Surrogate-model predictions

## Pm-3m Ba3SnO(100) on a Pm-3m KNiF3(100) substrate
estimated r2SCAN+rVV10 results
remark: this method failed a lab check: work of separation
work of separation: 1.69 J/m²

## P42/mnm IrO2(100) on a P63mc AlN(11-20) substrate
estimated r2SCAN+rVV10 results
remark: this method failed a lab check: work of separation
work of separation: 2.55 J/m²

## Re(0001)/Nb-terminated Nb2AlC(0001) interface
estimated r2SCAN+rVV10 results
remark: this method has passed no lab check, and failed one on pairs that react
work of separation: 5.5 J/m²

## I4/mmm Ba2PbO4(001) on P4/nmm BaZrN2(001)
estimated r2SCAN+rVV10 results
work of separation: 1.59 J/m²

## P21/m TaSe3(001) on a Fm-3m Cs2PbCl6(111) substrate
estimated r2SCAN+rVV10 results
remark: this method failed a lab check: work of separation
work of separation: 0.19 J/m²

## Au(111) on ZrSi(111) (FeB structure)
estimated r2SCAN+rVV10 results
remark: this method has passed no lab check, and failed one on pairs that react
work of separation: 2.77 J/m²

## Fm-3m Cu(111) on Immm V3B4(110)
estimated r2SCAN+rVV10 results
work of separation: 3.79 J/m²

## Ti(0001)/OsO2(101) interface
estimated r2SCAN+rVV10 results
remark: this method has passed no lab check, and failed one on pairs that react
work of separation: 6.72 J/m²

## P4/mbm Hf3Ge2(110) on a Pm-3n Nb3Ge(110) substrate
estimated r2SCAN+rVV10 results
work of separation: 4.42 J/m²

## P42/mnm ZnF2(100) on a Pn-3m SiC2N4(100) substrate
estimated r2SCAN+rVV10 results
work of separation: 1.28 J/m²

## Cmcm HfGe2(010) on a Pm-3m MgAu(100) substrate
estimated r2SCAN+rVV10 results
work of separation: 2.28 J/m²

## R-3m KDyS2(10-14) on a Pa-3 PtAs2(110) substrate
estimated r2SCAN+rVV10 results
work of separation: 0.73 J/m²